Within ML-HSE06, Nd on Ge's site in Ge5Si11 [Cm] (remark: further charges may be stable; 4f levels left out) is found to have a transition level above valence band (+1/0) of 0.06 eV.